Estimates for ideal, clean interfaces

Q: What does surrogate r2SCAN+rVV10 give for I4/mcm Cr5B3(001) on Pm-3m ZrRu(110)?
A: The work of separation is 4.92 J/m².

Task: estimate the surrogate r2SCAN+rVV10 result for hexagonal Mg(0001) covered by cubic Pd3Sn(100).
Answer: work of separation 3.44 J/m²

Q: What does surrogate r2SCAN+rVV10 give for P-62m Pt2Ge(10-10) on P42/mnm Ti2N(111)?
A: The work of separation is 4.37 J/m².

Q: What does surrogate r2SCAN+rVV10 give for cubic GaSb(111)A covered by cubic MgCu2(111) (remark: this method failed a lab check: work of separation)?
A: The work of separation is 1.74 J/m².

Task: estimate the surrogate r2SCAN+rVV10 result for cubic YPt2(110) covered by orthorhombic Ru4Si3(001).
Answer: work of separation 4.15 J/m²

Task: estimate the surrogate r2SCAN+rVV10 result for Cmcm Zr3AlN(001) on Pm-3m KZnF3(100) (remark: this method failed a lab check: work of separation).
Answer: work of separation 1.89 J/m²

Q: What does surrogate r2SCAN+rVV10 give for hexagonal CuAlO2(10-10) covered by orthorhombic CuSe2(101) (remark: this method failed a lab check: work of separation)?
A: The work of separation is 0.4 J/m².

Q: What does surrogate r2SCAN+rVV10 give for P63/mmc Zr(0001) on R-3c Ga2O3(0001) (remark: this method failed a lab check: work of separation)?
A: The work of separation is 2.84 J/m².